Estimated by a model fitted to DFT

{"formula": "2H-AlN", "case": "indium-on-aluminum substitution neighboring an indium-on-aluminum substitution", "xc": "estimated DFT-HSE06", "binding energy Eb ((In_{Al}-In_{Al})^{0} from In_{Al}^{0} + In_{Al}^{0}, energy released on pairing) [eV]": -0.06}
{"formula": "zinc-blende Si0.5Ge0.5", "sg": "F-43m, #216", "case": "interstitial beryllium neighboring an antimony-on-silicon substitution, ordered alloy", "xc": "ML-predicted DFT-HSE06", "binding energy Eb ((Sb_{Si}-Be_{i})^{+1} from Sb_{Si}^{+1} + Be_{i}^{0}, energy released on pairing) [eV]": 0.22}
{"formula": "hexagonal La2O3", "sg": "P-3m1", "case": "P on La's site next to Te on O's site", "xc": "ML-DFT-HSE06", "binding energy Eb ((P_{La}-Te_{O})^{-3} from P_{La}^{-3} + Te_{O}^{0}, energy released on pairing) [eV]": 1.56}
{"formula": "m-HfO2", "case": "interstitial lithium neighboring a niobium-on-hafnium substitution", "xc": "ML-estimated DFT-HSE06", "binding energy Eb ((Nb_{Hf}-Li_{i})^{-2} from Nb_{Hf}^{-1} + Li_{i}^{-1}, energy released on pairing) [eV]": 0.12}
{"formula": "wurtzite GaN", "sg": "P63mc", "case": "Li on Ga's site next to interstitial N", "xc": "ML-DFT-HSE06", "binding energy Eb ((Li_{Ga}-N_{i})^{+1} from Li_{Ga}^{0} + N_{i}^{+1}, energy released on pairing) [eV]": 3.47}
{"formula": "Si-I", "case": "substitutional platinum dopant neighboring a substitutional silver dopant", "xc": "estimated DFT-HSE06", "binding energy Eb ((Ag_{Si}-Pt_{Si})^{-1} from Ag_{Si}^{-1} + Pt_{Si}^{0}, energy released on pairing) [eV]": 1.72}
{"formula": "MgO", "sg": "Fm-3m", "case": "Mn on Mg's site next to interstitial Fe", "xc": "ML-predicted DFT-HSE06", "binding energy Eb ((Mn_{Mg}-Fe_{i})^{0} from Mn_{Mg}^{0} + Fe_{i}^{0}, energy released on pairing) [eV]": 0.74}
{"formula": "2H-MoS2", "case": "niobium-on-molybdenum substitution neighboring a magnesium-on-molybdenum substitution", "xc": "ML-estimated DFT-HSE06", "binding energy Eb ((Mg_{Mo}-Nb_{Mo})^{-1} from Mg_{Mo}^{0} + Nb_{Mo}^{-1}, energy released on pairing) [eV]": 0.22}
{"formula": "zincite (ZnO)", "case": "scandium-on-zinc substitution neighboring an arsenic-on-oxygen substitution", "xc": "ML-predicted DFT-HSE06", "binding energy Eb ((As_{O}-Sc_{Zn})^{0} from As_{O}^{-1} + Sc_{Zn}^{+1}, energy released on pairing) [eV]": 0.63}
{"formula": "alpha-Al2O3", "sg": "R-3c, #167", "case": "interstitial nickel neighboring a selenium-on-oxygen substitution", "xc": "ML-estimated DFT-HSE06", "binding energy Eb ((Se_{O}-Ni_{i})^{+2} from Se_{O}^{0} + Ni_{i}^{+2}, energy released on pairing) [eV]": 0.65}
{"formula": "cubic GaP", "case": "interstitial manganese neighboring a silicon-on-gallium substitution", "xc": "ML-DFT-HSE06", "binding energy Eb (EF at midgap, energy released on pairing) [eV]": 0.04}
{"formula": "rutile GeO2", "sg": "P42/mnm", "case": "Ta on Ge's site next to Ti on Ge's site", "xc": "surrogate DFT-HSE06", "binding energy Eb ((Ta_{Ge}-Ti_{Ge})^{+1} from Ta_{Ge}^{+1} + Ti_{Ge}^{0}, energy released on pairing) [eV]": 0.13}